Output of a DFT surrogate for known or invented materials (not calculations):

Formula; Symmetry; System; Method; Remark; Result
BaZnF4(110) (Cmc21) with a La2O2Se(01-11) (P-3m1) overlayer; -; -; ML-r²SCAN+rVV10 with HSE06 band edges; -; valence-band offset (La2O2Se minus BaZnF4) 3.50 eV
Ho9Al4; I4/m, no. 87; -; ML-r²SCAN; -; room-temperature resistivity 153 μΩ cm
amorphous B54S27Si19 oxide; -; -; ML-r²SCAN; a learned potential made the glass; static dielectric constant 4.11
SrLuAsO; P63mc; (11-20) surface, from the bulk band edges; ML-r²SCAN; -; VBM depth below vacuum 3.42 eV